Rough figures, taken from calculations and perturbed at random.

Approximate r2SCAN predicts the energy of segregation to the interface from within GaAs for C in place of As at the interface of In0.25Ga0.75As on GaAs(001) (1.56×10¹⁴ per cm²) to be -0.09 eV.
Question: For Al_Ge or Al_Si at the interface between Si and the Si₀.₇₅Ge₀.₂₅(001) substrate (1.66×10¹⁴ per cm²) (remark: the alloy is an ordered stand-in), what is the energy of segregation to the interface from within Si₀.₇₅Ge₀.₂₅ in approximate r2SCAN? Answer: 0.0 eV.
The approximate r2SCAN value of the interfacial segregation energy (Si bulk reference) for Se in place of Ge or Si at the interface of Si on Si0.75Ge0.25(001) (1.66×10¹⁴ per cm²) (remark: the alloy is an ordered stand-in) is -0.15 eV.
For Sn_Ge or Sn_Si at the interface between Si and the Si₀.₇₅Ge₀.₂₅(001) substrate (1.66×10¹⁴ per cm²) (remark: the alloy is an ordered stand-in), the approximate HSE06 energy of segregation to the interface from within Si₀.₇₅Ge₀.₂₅ is about 0.00 eV.
For substitutional In on Ge or Si sites at the Si₀.₅Ge₀.₅/Si(001) interface (1.69×10¹⁴ per cm²) (remark: the alloy is an ordered stand-in), the energy of segregation to the interface from within Si₀.₅Ge₀.₅ at the approximate r2SCAN level of theory is 0.04 eV.
